crystal & symmetry & functional & result \\
\hline
Bi$_{2}$CsIrO$_{6}$ & R3 & ML-r2SCAN & reflectance dip wavelength 620 nm \\
Ga2SiTe & I-42d & ML-r2SCAN+SOC & conduction-electron spin splitting 0 meV \\